All values below are estimates from a machine-learned model of what the named method would give, not calculations or measurements. Some random noise has been added.

Going by surrogate r2SCAN+rVV10, the work of separation (relaxed separated slabs minus the joined interface, per unit area, with the impurity on its preferred side) for the Pd(001)/CrB-type VB(101) interface with S impurities at 7.4e14 cm⁻² (remark: this method has passed no lab check, and failed one on pairs that react) should be 1.88 J/m².
In the surrogate r2SCAN description of the Pb(001)/WSi2(110) (molybdenum disilicide structure) boundary decorated with an amount of H equivalent to 2/3 ML (remark: not checked against measurements), the impurity-modified work of separation is 0.36 J/m2.
The predicted interfacial work of separation for a film of Ta(110) on rhombohedral trifluoride-type AlF3(01-12) with 7.3 atoms/nm² of B at the interface (remark: not checked against measurements), using surrogate r2SCAN, is 0.5 J/m².
The table lists the surrogate r2SCAN+rVV10 work of separation after relaxation for a layer of W(110) on a substrate of ScB2(10-11) (aluminium diboride structure) with N at 0.17 monolayer coverage sandwiched between them (remark: this method has passed no lab check, and failed one on pairs that react) as 3.96 J/m².
The value we adopt for the surrogate r2SCAN+rVV10 work of separation (relaxed, with the impurity staying on whichever surface gives the lower energy) of Mo(110)/ZrO2(210) (polar orthorhombic hafnia structure) with 0.78 ML of C between film and substrate (remark: this method failed a lab check: a work of adhesion's change between two substrates) is 1.6 J/m².
The entry for Ni(111) deposited over 1/3 ML of Mg on ZrN(110) (rock salt structure) (remark: not checked against measurements) records the surrogate r2SCAN interfacial work of separation (both surfaces relaxed, impurity retained by the one that binds it more strongly) as about 2.97 J/m².
For the interface between Au(111) and rutile-type IrO2(110) containing 1.1e15 atoms/cm² of Mg (remark: this method has passed no lab check, and failed one on pairs that react), the surrogate r2SCAN+rVV10 work of separation (relaxed separated slabs minus the joined interface, per unit area, with the impurity on its preferred side) is 3.1 J/m².
The work of separation (relaxed separated slabs minus the joined interface, per unit area, with the impurity on its preferred side) for Au(001) in contact with polar orthorhombic hafnia-type ZrO2(210) across an interface containing an amount of B equivalent to 0.82 ML (remark: not checked against measurements), according to surrogate r2SCAN, is 0.8 J/m2.
Note on an interface holding a sheet density of 5.8e14 Mg atoms per cm² between Co(0001) and MgGa2O4(001) (spinel structure) (remark: this method failed a lab check: a work of adhesion's change between two substrates): relaxed work of separation (impurity left on the energetically preferred surface) with surrogate r2SCAN+rVV10 is 1.6 J/m2.
The table lists the surrogate r2SCAN+rVV10 relaxed interfacial work of separation for the Cr(110)/Ta2C(01-11) (anti-CdI2 structure) stack with Mg at a coverage of 0.57 ML between the layers (remark: this method has passed no lab check, and failed one on pairs that react) as 2.1 J/m2.
The surrogate r2SCAN+rVV10 prediction for the relaxed work of separation (impurity left on the energetically preferred surface) of the W(110)/B-ended CuAl2-type Mo2B(001) interface after the addition of 13.1 atoms/nm² of Mn (remark: this method has passed no lab check, and failed one on pairs that react) is 5.98 J/m2.
The surrogate r2SCAN+rVV10 relaxed work of separation (impurity left on the energetically preferred surface) for a film of W(110) on α-cristobalite-type SiO2(101) with an amount of Mg equivalent to 0.36 ML at the interface (remark: this method failed a lab check: a work of adhesion's change between two substrates) is about 0.6 J/m2.
Estimated relaxed film-substrate work of separation for TiN(001) in contact with Ti-ended Ti3AlC2(0001) (312 MAX structure) across an interface containing H impurities at 6.2e14 cm⁻² (remark: this method has passed no lab check, and failed one on pairs that react) (surrogate r2SCAN+rVV10): 1.5 J/m2.
The surrogate r2SCAN data give the relaxed work of separation (cost per unit area of detaching the film, with the impurity on the more favourable face) for the Cr(110)-on-HfO2(111) (baddeleyite structure) interface carrying an amount of S equivalent to 0.38 ML (remark: not checked against measurements) as 0.1 J/m2.
For the relaxed work of adhesion of Sb(0001) on TiO2(110) (rutile structure) with 5.2 atoms of N per square nanometre trapped beneath the film (remark: this method failed a lab check: a work of adhesion's change between two substrates), surrogate r2SCAN+rVV10 yields 0.33 J/m².
Surrogate r2SCAN+rVV10 | β-gallia-type Ga2O3(100) coated with Ir(001), with N at 0.56 monolayer coverage at the boundary (remark: this method failed a lab check: a work of adhesion's change between two substrates) | work of separation | 0.59 J/m2
